Calculated results with some random noise added

| formula | space group | system | theory | remark | result |
|---|---|---|---|---|---|
| beta-silicon carbide | - | B_C–B_C complex | approximate HSE | - | (+/0) defect level above the top of the valence band 0.81 eV |
| zinc-blende gallium arsenide | - | Be_Ga–Be_Ga complex | approximate HSE | - | pair binding energy (n-type limit, EF = Ec, positive if bound) -0.48 eV |
| cubic Sc2O3 | Ia-3 | O vacancy | approximate HSE | - | (+/0) defect level above the top of the valence band 4.13 eV |
| α-germanium | - | P_Ge–P_Ge complex | approximate HSE | - | (+/0) defect level above the top of the valence band -0.53 eV |
| c-silicon | - | Au_Si–Ga_Si complex | approximate HSE | - | pair binding energy (neutral defects, positive if bound) 1.25 eV |
| monoclinic hafnium oxide | - | Ca_Hf–Lu_Hf complex | approximate HSE | the host may rearrange around Ca_Hf–Lu_Hf(-1); the host may rearrange around Ca_Hf(0) | pair binding energy ((Ca_Hf-Lu_Hf)[−] from Ca_Hf[0] + Lu_Hf[−], positive if bound) 0.07 eV |
| baddeleyite (zirconia) | - | Ca_Zr–V_O complex | approximate HSE | - | pair binding energy ((Ca_Zr-V_O)[2−] from Ca_Zr[2−] + V_O[0], positive if bound) 0.11 eV |
| wurtzite GaN | P63mc | F on N's site next to Sn on Ga's site | approximate HSE | - | pair binding energy (n-type limit, EF = Ec, positive if bound) 1.55 eV |
| rhombohedral lanthanum aluminate | R-3c, No. 167 | vacancy-assisted diffusion of substitutional chlorine on oxygen sites, q=+1 | approximate HSE | The final single points moved r2SCAN's barrier by +0.20 eV, so it depends on the k-points, or on which electronic state a run finds | migration energy barrier E_mig (for transport at least along [1 1 0]) 3.7 eV |
| beta-silicon nitride | - | Al_Si–Hf_Si complex | approximate HSE | some electrons of Al_Si–Hf_Si(-2) may be the host's own | (−/2−) defect level above the top of the valence band 5.27 eV |
| CuAu-I ordered In0.5Ga0.5As | P-4m2, No. 115 | Be_Ga–V_Ga complex, an ordered alloy | approximate HSE | Be_Ga–v_Ga can rearrange into a lower defect; v_Ga can rearrange into a lower defect | pair binding energy (n-type limit, EF = Ec, positive if bound) -0.48 eV |
| ordered Hf0.5Zr0.5O2 | Pc, No. 7 | Al_Zr–Ga_Hf complex, an ordered alloy | approximate HSE | - | pair binding energy (EF = Ev + Eg/2, positive if bound) -0.16 eV |
| θ-alumina | - | Si_Al–V_Al complex | approximate HSE | the host may rearrange around Si_Al–v_Al(-1) | pair binding energy ((Si_Al-V_Al)[−] from Si_Al[+] + V_Al[2−], positive if bound) 1.4 eV |
| α-quartz silica | P3_221, No. 154 | interstitial nitrogen diffusion, q=-1 | approximate r²SCAN | The lowest form's or the saddle's largest moves, in the smaller cell and then in HSE06, add up to over 0.8 Å, so HSE06's value is less sure | three-dimensional migration energy 1.41 eV |
| hafnon (hafnium silicate) | - | B_Si–B_Si complex | approximate HSE | - | pair binding energy ((B_Si-B_Si)[2−] from B_Si[−] + B_Si[−], positive if bound) 0.49 eV |
| bixbyite yttrium oxide | Ia-3, No. 206 | interstitial copper diffusion, q=+1 | approximate r²SCAN | The test that the top is a first-order saddle didn't settle | three-dimensional migration energy 1.29 eV |